Estimated by a model fitted to DFT

Mg(0001)/Ru(0001) interface / surrogate r2SCAN+rVV10 / work of separation per unit area: 2.99 J/m2